ML-r²SCAN predicts that SrCa2Pt2 (No. 15) has a L* (CIELAB colour) of 71.3.
ML-r²SCAN gives PrMg4Hg6Pd3Pt (No. 160) a L* (CIELAB colour) of 81.2.
ML-r²SCAN predicts that BaC6 (No. 194) has a L* (CIELAB colour) of 81.5.
ML-r²SCAN gives Cu9SnF2 (No. 10) a L* (CIELAB colour) of 80.0.
ML-r²SCAN predicts that Nb5ClS (P3m1) has a L* (CIELAB colour) of 79.0.
ML-r²SCAN gives Pd5Li2Ag5 (No. 12) a L* (CIELAB colour) of 79.5.
ML-r²SCAN predicts that TmOAl (Pnma) has a L* (CIELAB colour) of 76.9.
ML-r²SCAN gives NdTi5AlTcNi2 (No. 156) a L* (CIELAB colour) of 78.8.